| Crystal | Space group | Case | Theory | Remark | Result |
|---|---|---|---|---|---|
| monoclinic LiBaInO₃ | #11 | H in an interstitial position | an ML model of the study of a defect (r2SCAN, against HSE06's band edges) | further charges may be stable | defect formation energy E_f (EF at midgap, most favorable chemical potentials) 0.4 eV |
| CaTm2O4 | Fd-3m | - | ML-DFT (r2SCAN) | - | bulk modulus K 132 GPa |
| P-4m2 InGaP2(100) [zincblende (110)] on Fm-3m KF(100), fit 2 | - | - | ML-r2SCAN+rVV10 | this method failed a lab check | work of separation 0.3 J m⁻² |
| La3Gd2Bi3O12 | P-1 | - | ML-DFT (r2SCAN) | - | bulk modulus K 78 GPa |
| monoclinic K₂CuP₃S₉ | #14 | - | ML-hybrid DFT (HSE06) | - | estimated band gap 3.1 eV |
| Cu3Ag on amorphous HfO2 | - | - | ML-DFT (r2SCAN) | a learned potential made the glass | work of separation with slabs frozen at the interface geometry 0.9 J m⁻² |
| a-Si₀.₃₃₈C₀.₆₆₂:H (26 at.% H, ρ = 2.353 g/cm³) | - | - | ML-r2SCAN+rVV10 | a learned potential made the glass | tensile modulus 193 GPa |
| hexagonal Ho₂PdAs₂ | #194 | - | ML-DFT (r2SCAN) | - | room-temperature resistivity 67 μΩ cm |